Estimates for ideal, clean interfaces

compound, functional, remark, result
Im-3m K(100) on P63/mcm Nb5N6(10-10), surrogate r2SCAN+rVV10, -, interface separation energy 1.21 J m-2
C2/m CuAl(10-1) on P6/mmm YCo5(10-10), surrogate r2SCAN+rVV10, -, interface separation energy 4.61 J m-2
Cmce BaSiN2(010) on F-43m GaP(110), surrogate r2SCAN+rVV10, -, interface separation energy 0.51 J m-2
hexagonal Ru (10-10)/anosovite-type Ta3N5 (001) junction, surrogate r2SCAN+rVV10, this method failed a lab check: work of separation, interface separation energy 2.79 J m-2
NiAs-type RhTe (10-10)/face-centered cubic Au (111) junction, surrogate r2SCAN+rVV10, -, interface separation energy 1.1 J m-2
hexagonal WSe2 (0001)/tetragonal BaCu2O2 (001) junction, surrogate r2SCAN+rVV10, -, interface separation energy 0.55 J m-2
Fm-3m Ca(111) on Im-3m Li(100), surrogate r2SCAN+rVV10, -, interface separation energy 0.87 J m-2
Pa-3 PdAs2(100) on I-42d ZnSnAs2(100), surrogate r2SCAN+rVV10, this method failed a lab check: work of separation, interface separation energy 1.21 J m-2
monoclinic NbTe2 (20-1)/tetragonal TiAl3 (101) junction, surrogate r2SCAN+rVV10, -, interface separation energy 1.39 J m-2
hexagonal MnAs (10-10)/rhombohedral RbDyO2 (10-14) junction, surrogate r2SCAN+rVV10, this method failed a lab check: work of separation, interface separation energy 0.53 J m-2
P63/mmc WS2(0001) on Fm-3m Li2O(111), surrogate r2SCAN+rVV10, -, interface separation energy 0.38 J m-2
rhombohedral BaTiF6 (11-20)/cubic MnO (100) junction, surrogate r2SCAN+rVV10, -, interface separation energy 0.7 J m-2
orthorhombic Hf3AlN (001)/tetragonal YSi2 (103) junction, surrogate r2SCAN+rVV10, -, interface separation energy 2.48 J m-2
Sr-terminated SrVO3 (001) covered by Ti (0001), surrogate r2SCAN+rVV10, "this method has passed no lab check, and failed one on pairs that react", work of interfacial separation per unit area 1.77 J m-2
P63/mmc Er(0001) on P4/nmm LaOF(101), surrogate r2SCAN+rVV10, this method failed a lab check: work of separation, interface separation energy 1.42 J m-2
hexagonal close-packed Os (10-11)/orthorhombic Al4CO4 (110) junction, surrogate r2SCAN+rVV10, this method failed a lab check: work of separation, interface separation energy 1.35 J m-2
monoclinic MoO2 (010)/cubic LiZn (111) junction, surrogate r2SCAN+rVV10, -, interface separation energy 1.39 J m-2
body-centered cubic Na (110)/monoclinic La2Si2O7 (001) junction, surrogate r2SCAN+rVV10, this method failed a lab check: work of separation, interface separation energy 0.9 J m-2
fcc Cu (110)/tetragonal TaO2 (100) junction, surrogate r2SCAN+rVV10, -, interface separation energy 0.83 J m-2
CsCl-type TiTc (100)/cubic ScNiSb (100) junction, surrogate r2SCAN+rVV10, this method failed a lab check: work of separation, interface separation energy 3 J m-2
hexagonal NbN (10-11)/cubic HoTl (100) junction, surrogate r2SCAN+rVV10, -, interface separation energy 3.39 J m-2
hexagonal YSi2 (11-20)/hexagonal MgB2 (10-10) junction, surrogate r2SCAN+rVV10, -, interface separation energy 2.74 J m-2
tetragonal zirconia-type HfO2 (001) covered by Cu (001), surrogate r2SCAN+rVV10, this method failed a lab check: a work of adhesion's change between two substrates, work of interfacial separation per unit area 1 J m-2
hexagonal Ru (10-10)/orthorhombic V2B3 (010) junction, surrogate r2SCAN+rVV10, -, interface separation energy 5.67 J m-2
rutile-type RuO2 (100)/orthorhombic Ag2GeO3 (011) junction, surrogate r2SCAN+rVV10, this method failed a lab check: work of separation, interface separation energy 1.6 J m-2
MoN (10−10) covered by V (110), surrogate r2SCAN+rVV10, "this method has passed no lab check, and failed one on pairs that react", work of interfacial separation per unit area 5.14 J m-2
orthorhombic PtGe (001)/orthorhombic IrSi (011) junction, surrogate r2SCAN+rVV10, -, interface separation energy 2.51 J m-2
cubic ZrMo2 (110)/cubic GeTe (110) junction, surrogate r2SCAN+rVV10, this method failed a lab check: work of separation, interface separation energy 3.2 J m-2
CsCl-type HoRh (110)/cubic SrTiO3 (110) junction, surrogate r2SCAN+rVV10, this method failed a lab check: work of separation, interface separation energy 1.86 J m-2
cubic Ca (111)/cubic YMg (110) junction, surrogate r2SCAN+rVV10, -, interface separation energy 1.32 J m-2
cubic InAs (100)/B1 MgO (100) junction, surrogate r2SCAN+rVV10, -, interface separation energy 0.62 J m-2
cubic Fe (100)/CrB-type NiB (111) junction, surrogate r2SCAN+rVV10, -, interface separation energy 4.56 J m-2